## PdSe2 (001) with a LiNbO2 (0001) overlayer
ML-r2SCAN+rVV10 with HSE06 band edges results
valence offset (film less substrate): 0.28 eV

## SnMgO3 (R32, #155), temperature: 300
ML-r²SCAN results
mean lattice thermal conductivity with one isotope of each element at 300 K by the Boltzmann equation in r2SCAN: 15.1 W/(m K)

## AlCa3P3 (Cmce, #64)
ML-r2SCAN+rVV10 results
bulk modulus: 59 GPa

## InSb channel with an amorphous Ti0.5Y0.5O1.27N0.32 dielectric
ML-r2SCAN with hybrid band edges results
remark: a learned potential made the glass; this method failed a lab check
electron barrier: 2.21 eV

## Co2Si3 (R-3c), (10-14) surface
ML-r²SCAN results
work function: 4.74 eV

## amorphous Si0.15As0.26Se0.59
ML-HSE06 results
remark: a learned potential made the glass
predicted gap without tail states: 2.51 eV

## AlHfScGe3 (Amm2, #38)
ML-PBEsol results
shear modulus: 69 GPa

## Fm-3m Mg2Ge(110) on P63/mmc MoTe2(0001)
ML-r2SCAN+rVV10 with HSE06 band edges results
valence offset (film less substrate): 0.90 eV

## C15H19ClO3 (P-1, #2)
ML-r2SCAN+rVV10 results
electron effective mass: 9.1 electron masses

## Lu3TlN2 (11-22) (P6_3/mmc, #194)
ML-r²SCAN results
surface energy: 1.40 J/m²

## In2Zn3Si13As13 (P1, #1), neutral zinc vacancy (V_Zn), Zn-rich
ML-r2SCAN+rVV10 results
formation energy: 0.85 eV

## Ga12In6La8Na3Cs3O42 (P-1, #2)
ML-r2SCAN, quasi-harmonic to first order results
mean linear thermal expansion at 300 K by r2SCAN: 8.7 10⁻⁶/K

## VCl3 (C2/c, #15), 300 K
ML-r2SCAN+U+rVV10 results
isotopically pure lattice thermal conductivity: 4.4 W/(m K)

## Mn4Al2Fe3Ru9 (P-3m1)
ML-r²SCAN results
plasma frequency: 3.11 eV

## NbAl3Ca3Si2O14 (P321, #150), lanthanum substituting for calcium (La_Ca), in the growth environment that most promotes this defect
ML-r2SCAN with HSE06 band edges results
remark: further charges may be stable
formation energy with Fermi level in mid gap: -1.11 eV

## BeRb4P2 (R-3m, #166), barium substituting for rubidium (Ba_Rb)
ML-DD-RSH-CAM results
remark: further charges may be stable
transition level above valence band (+1/0): 2.46 eV